Read every value below as a machine-learned estimate of what the stated method would give, not as a calculation or measurement. Some random noise has been added.

Within the ML-estimated HSE06 approximation, the trap binding energy (last interstitial only, all species neutral, positive if trapped) for diamond-cubic Ge containing a single Li interstitial attached to a dopant-vacancy complex of composition Ga4V takes the value 1.3 eV.
Result for a pair made of a boron interstitial and a ruthenium substitutional on germanium (B_i–Ru_Ge) in zinc-blende Si0.5Ge0.5 (alloy in an ordered configuration), ML-estimated HSE06 level, E_bind (neutral pair from neutral constituents, positive = bound): 2.3 eV.
System: the Sc_{Si}–Al_{i} complex in zinc blende SiC; functional: ML-estimated HSE06; binding energy of the complex (positive if bound) for neutral defects: 3.0 eV.
For reference, the ML-estimated HSE06 binding energy (positive if they attract) (between neutral defects) for an interstitial H atom paired with vanadium on the Hf site in zircon-type HfSiO4 is 2.00 eV.
Turning to Cl on Ge's site next to interstitial Ag in diamond-cubic Ge (Fd-3m), the ML-estimated HSE06 pair binding energy (neutral defects, positive means attraction) amounts to 1.6 eV.
Next is a pair made of substitutional Y and a Co interstitial in diamond-cubic Ge, where ML-estimated HSE06 puts the binding energy (positive if they attract) (between neutral defects) at 1.98 eV.
Applied to N substituting for Si in the interfacial region of HfSi/SiGe (110) (remark: an idealized interface), ML-estimated r²SCAN gives the dopant segregation energy (positive if the dopant prefers the semiconductor interior to every interface site) as about -3.2 eV.
Evaluating the binding energy of the complex for neutral defects (energy released on pairing) for the Co–Pt complex (Co(Si)–Ptᵢ) in zinc-blende Si₀.₅Ge₀.₅ (an ordered alloy) with ML-estimated HSE06 gives 1.6 eV.
We report the ML-estimated HSE06 association energy for neutral defects (> 0 is attractive) for substitutional hydrogen on the arsenic site adjacent to substitutional lithium on the aluminum site (H<sub>As</sub>–Li<sub>Al</sub>) in B3 aluminium arsenide as 2.0 eV.
According to ML-estimated HSE06, the complex binding energy for neutral pair from neutral constituents (isolated defects minus complex) for C_Ge–Zn_Ge in zincblende SiGe (No. 216, ordered alloy phase) equals 0.2 eV.
ML-estimated r2SCAN+rVV10 | the Ti (0001)/ZnF2 (100) interface after the addition of 6.8 atoms/nm² of Zr (remark: this method has passed no lab check, and failed one on pairs that react) | relaxed separation work | 2.72 J m⁻²
Result for Ta (110) in contact with tetragonal zirconia-structured HfO2 (001) across an interface containing 0.90 ML of N (remark: this method failed a lab check: a work of adhesion's change between two substrates), ML-estimated r2SCAN+rVV10 level, relaxed film-substrate work of separation: 1.38 J m⁻².
We consider a complex of Na at an interstitial site and Cl at an interstitial site in Si-I, for which the ML-estimated HSE06 association energy (neutral pair from neutral constituents, isolated defects minus complex) is 1.3 eV.
In the ML-estimated HSE06 description of Ta on Si's site next to interstitial Hf in beta-Si3N4 (P63/m), the binding energy (neutral pair from neutral constituents, isolated defects minus complex) is 0.9 eV.
The predicted binding energy of the complex (positive if bound) for neutral pair from neutral constituents for the (Pd$_{\mathrm{Hf}}$ + V$_{\mathrm{Hf}}$) complex in hafnon (hafnium orthosilicate), using ML-estimated HSE06, is about 1.7 eV.
The entry for the complex formed by a Mn-on-Zn substitution and a Co interstitial defect in wurtzite zinc monoxide records the ML-estimated HSE06 E_bind for neutral defects (positive if bound) as 1.5 eV.
In ML-estimated HSE06, the binding energy of the complex (neutral defects, energy cost of separating the pair) associated with a Nb–Hf defect pair (Nb_i–Hf_Si) in Si is 1.4 eV.
